Approximate values from a learned model for real and hypothetical materials (not calculations):

## amorphous 33.3Ta<sub>2</sub>O<sub>5</sub>-64SiO<sub>2</sub>-2.7TiO<sub>2</sub> (mol%)
ML-r²SCAN results
remark: a learned potential made the glass
per-atom formation energy: -2.93 eV per atom

## Y2Cu3Cd5 (Ibam), (010) surface
ML-r²SCAN results
surface energy γ: 0.97 J m-2

## W<sub>4</sub>SeS<sub>7</sub> (P31m)
ML-HSE06, on the structure from r2SCAN+rVV10 results
ion-clamped dielectric constant from the HSE06 hybrid functional: 10.5

## In0.25Ga0.75As0.0625Sb0.9375/AlAs0.3125Sb0.6875 on GaAs0.0625Sb0.9375(001)
ML-HSE06+SOC results
remark: this method failed a lab check
conduction band step from In<sub>0.25</sub>Ga<sub>0.75</sub>As<sub>0.0625</sub>Sb<sub>0.9375</sub> to AlAs<sub>0.3125</sub>Sb<sub>0.6875</sub>: 0.40 eV

## Zn<sub>3</sub>Ti<sub>7</sub>(001) slab (C2/m)
ML-r²SCAN results
surface energy γ: 1.83 J m-2

## AlSbTe<sub>3</sub> (Pnma), Te-on-Al antisite, in the growth that favours it most
ML-r2SCAN+rVV10 with HSE06 band edges results
remark: further charges may be stable
formation energy with the Fermi level at midgap: 1.16 eV

## amorphous 70.3SiO<sub>2</sub>-21.6SnO<sub>2</sub>-8.1In<sub>2</sub>O<sub>3</sub> (mol%)
ML-r2SCAN+rVV10 results
remark: a learned potential made the glass
energy of formation ΔE<sub>f</sub>: -2.50 eV per atom

## Nb<sub>4</sub>PN<sub>3</sub>(10-12) slab (P6<sub>3</sub>/mmc)
an ML model of the study of adsorption in HSE06 (starting from r2SCAN's structures) results
oxygen adsorption energy calculated with the HSE06 hybrid functional: -2.05 eV

## ScAl<sub>4</sub>N<sub>5</sub>(10-1) slab (P2<sub>1</sub>)
ML-r²SCAN results
ionization energy: 5.05 eV

## WFe<sub>2</sub>VZrO<sub>10</sub> (Cmmm)
ML-r2SCAN+U results
bulk modulus B<sub>0</sub>: 216 GPa

## MoTiB(111) slab (Cmcm)
an ML model of the study of adsorption in HSE06 (starting from r2SCAN's structures) results
adsorption energy E<sub>ads</sub> of H<sub>2</sub>O calculated with the HSE06 hybrid functional: -0.95 eV

## In<sub>x</sub>Al<sub>1−x</sub>P (x = 0.0625)/Ge on a (001) ZnSe substrate
ML-HSE06+SOC results
remark: this method failed a lab check
conduction band step from In<sub>0.0625</sub>Al<sub>0.9375</sub>P to Ge: 0.33 eV

## Pt/ZnO(0001) contact
ML-r2SCAN with HSE06 band edges results
remark: this method failed a lab check
Φ<sub>Bn</sub>: 1.07 eV

## Sc2TiB4O (R-3m), (0001) surface
ML-r²SCAN results
work function φ: 4.40 eV

## a-Si<sub>11</sub>Ge<sub>8</sub>Se<sub>63</sub>S<sub>18</sub>
an ML model of a learned potential results
density: 3.32 g/cc

## Tl3MnSb2Te6 (C2/m)
ML-r2SCAN+rVV10 results
Drude plasma frequency: 2.31 eV

## Zn<sub>4</sub>MgSe<sub>5</sub> (R3m), N substituting for Se
ML-r2SCAN+rVV10 with HSE06 band edges results
remark: further charges may be stable
(0/-1) charge transition level above the VBM: 0.17 eV

## 2L-TcO<sub>3</sub>Cl
ML-r2SCAN+rVV10 results
remark: this method failed a lab check
work of separation: 0.227 J m-2

## MgGe<sub>4</sub>Te<sub>5</sub>(001) slab (I4/m)
ML-r2SCAN+rVV10 results
ionization energy: 4.62 eV

## ZnMgBiO<sub>4</sub>(101) slab (Imma), from the bulk band edges
ML-HSE results
ionization energy: 5.09 eV

## BiScO<sub>3</sub> (bismuth scandium oxide) (P6<sub>3</sub>/mmc), (10-11) surface, from the bulk band edges
ML-HSE results
ionization energy: 5.28 eV

## Be/ZnTe(001) contact
ML-r²SCAN results
interfacial energy σ: 1.66 J m-2

## MgZnScSr (P4/n)
ML-r²SCAN results
predicted VBM–CBM gap: 0.00 eV

## NiSAu<sub>4</sub>·H<sub>2</sub>Au(11-2) slab (C2/c)
ML-r2SCAN+U results
surface energy γ: 0.54 J m-2

## crystalline W3AlC4 on amorphous HfO2 with 4.5 O/nm² between them
ML-r²SCAN results
remark: a learned potential made the glass; this method failed a lab check
effective metal work function: 4.15 eV

## Sc on InAlP2(110)
ML-r²SCAN results
interfacial energy σ: -2.90 J m-2

## β-K2SO4-type dipotassium selenate(100) slab
ML-r²SCAN results
ionization energy: 5.68 eV

## MoWTeSe<sub>3</sub>(11-20) slab (P-6m2)
ML-RPBE results
adsorption energy of atomic hydrogen at the GGA-RPBE level: -0.42 eV

## Sr17InCoTi6Ge2O36 (P21/c)
ML-r²SCAN results
ion-clamped dielectric constant: 4.44

## half-Heusler YPtSb(110)/cubic PbS(111) stack
ML-r2SCAN+rVV10 with HSE06 band edges results
valence band step from PbS to YPtSb: 1.02 eV

## Sn<sub>3</sub>SrBaTe<sub>6</sub> (Cm)
ML-r2SCAN+rVV10 results
CBM effective mass: 0.41 m₀

## Sm2BiIr9O24 (Immm)
ML-GGA-PBEsol results
heat of formation: -1.22 eV per atom